Estimated by a model fitted to DFT

an Ac(100)/Ti$_{2}$GaN(0001) junction was studied in estimated r2SCAN+rVV10, where its work of separation equals 2.51 J/m².

a Ru$_{4}$Si$_{3}$(001)/PdCu$_{3}$(100) junction was studied in estimated r2SCAN+rVV10, where its work of separation equals 3.7 J/m².

I-42d CdSnP2(100) on Fm-3m KH(100) was studied in estimated r2SCAN+rVV10, where its work of separation equals 0.59 J/m².

a GdNbO$_{4}$(010)/InSbS$_{3}$(001) junction was studied in estimated r2SCAN+rVV10, where its work of separation equals 0.3 J/m².

Within estimated r2SCAN+rVV10, cubic perovskite rubidium calcium fluoride (100)/rhombohedral RbLaS2(10-14) is found to have a work of separation of 0.84 J/m².

Within estimated r2SCAN+rVV10, Li(110) on GaN(11−20) (wurtzite structure) (remark: this method failed its lab check) is found to have a work of separation of 1.84 J/m².

Within estimated r2SCAN+rVV10, a MoSi$_{2}$(101)/Sn(110) junction is found to have a work of separation of 2.15 J/m².

Pm-3n Nb3Ge(111) on I4/mmm TiGa3(112) was studied in estimated r2SCAN+rVV10, where its work of separation equals 3.26 J/m².

a Ta$_{2}$Ni(211)/Nb(110) junction was studied in estimated r2SCAN+rVV10, where its work of separation equals 4.62 J/m².

Within estimated r2SCAN+rVV10, a Ni$_{2}$B(101)/V$_{2}$AlC(0001) junction is found to have a work of separation of 5.41 J/m².

Within estimated r2SCAN+rVV10, a CuInSe$_{2}$(101)/hexagonal CdS(10$\bar{1}$0) junction is found to have a work of separation of 0.59 J/m².

a hexagonal CdS(0001)A/TlInSe$_{2}$(100) junction was studied in estimated r2SCAN+rVV10, where its work of separation equals 0.56 J/m².

Within estimated r2SCAN+rVV10, a ScRh$_{3}$(100)/BaSiO$_{3}$(001) junction (remark: this method failed a lab check: work of separation) is found to have a work of separation of 1.04 J/m².

Within estimated r2SCAN+rVV10, a TaB$_{2}$(10$\bar{1}$1)/SrN$_{6}$(011) junction (remark: this method failed a lab check: work of separation) is found to have a work of separation of 0.68 J/m².

an OsP$_{2}$(010)/Ca$_{2}$SiO$_{4}$(010) junction was studied in estimated r2SCAN+rVV10, where its work of separation equals 0.86 J/m².

a MnIr(101)/Nb$_{2}$GaC(0001) junction was studied in estimated r2SCAN+rVV10, where its work of separation equals 5.02 J/m².

a Co$_{2}$AlSi$_{2}$(01$\bar{1}$1)/LiF(100) junction was studied in estimated r2SCAN+rVV10 (remark: this method failed a lab check: work of separation), where its work of separation equals 0.57 J/m².

Within estimated r2SCAN+rVV10, a BaMoO$_{3}$(110)/Ba$_{3}$V$_{2}$O$_{8}$(01$\bar{1}$2) junction (remark: this method failed a lab check: work of separation) is found to have a work of separation of 1.27 J/m².

Within estimated r2SCAN+rVV10, the NiAl(110)/bixbyite-structured In$_{2}$O$_{3}$(110) interface (remark: this method failed a lab check: a work of adhesion's change between two substrates) is found to have a work of separation of 1.93 J/m².

Within estimated r2SCAN+rVV10, Ag(111) on PdSi(011) (MnP structure) (remark: this method has passed no lab check, and failed one on pairs that react) is found to have a work of separation of 2.1 J/m².

Within estimated r2SCAN+rVV10, a Cu$_{2}$GeTe$_{3}$(101)/BaSe$_{3}$(100) junction (remark: this method failed a lab check: work of separation) is found to have a work of separation of 0.58 J/m².

Within estimated r2SCAN+rVV10, an Al$_{5}$C$_{3}$N(0001)/SiO$_{2}$(101) [I$\bar{4}$2d] junction is found to have a work of separation of 1.49 J/m².

P-31c Ti3O(0001) on Fd-3m TiW(111) [bcc (111)] was studied in estimated r2SCAN+rVV10, where its work of separation equals 4.72 J/m².

Within estimated r2SCAN+rVV10, a Hf(0001)/Ta$_{2}$Si(112) junction is found to have a work of separation of 4.28 J/m².

Within estimated r2SCAN+rVV10, an InTe(111)/GdAlO$_{3}$(110) junction (remark: this method failed a lab check: work of separation) is found to have a work of separation of 0.45 J/m².

a Ru(10$\bar{1}$0)/MgGeAs$_{2}$(001) junction was studied in estimated r2SCAN+rVV10 (remark: this method failed a lab check: work of separation), where its work of separation equals 3.09 J/m².

a LuMg(111)/Ni$_{3}$N(0001) junction was studied in estimated r2SCAN+rVV10, where its work of separation equals 4.06 J/m².

Within estimated r2SCAN+rVV10, a Hf$_{2}$Si(001)/Ba$_{3}$P$_{14}$(010) junction (remark: this method failed a lab check: work of separation) is found to have a work of separation of 2.86 J/m².

Within estimated r2SCAN+rVV10, an YNi$_{2}$(100)/BaTe$_{3}$(001) junction (remark: this method failed a lab check: work of separation) is found to have a work of separation of 2.72 J/m².

Within estimated r2SCAN+rVV10, Re(0001) on C(001) (diamond structure) (remark: this method failed its lab check) is found to have a work of separation of 4.53 J/m².

Within estimated r2SCAN+rVV10, Pnnm OsSb2(101) on Pn-3m SiC2N4(100) is found to have a work of separation of 1.42 J/m².

a Mo$_{3}$B$_{2}$(110)/hexagonal MoTe$_{2}$(0001) junction was studied in estimated r2SCAN+rVV10 (remark: this method failed a lab check: work of separation), where its work of separation equals 1.67 J/m².